{"compound": "rock-salt NaI(110)/rhombohedral MoB2(01-12) interface, fit 2", "method": "ML-r2SCAN+rVV10", "remark": "this method failed a lab check", "work of separation (WoS) [J m⁻²]": 0.8}